Learned estimates of DFT results for known or invented materials (not simulated directly)

| Compound | Functional | Remark | Young's modulus E [GPa] |
|---|---|---|---|
| a-Al–Mg–O (38.4 at.% Al, 2 at.% Mg and 59.6 at.% O) | ML-r2SCAN+rVV10 | a learned potential made the glass | 160 |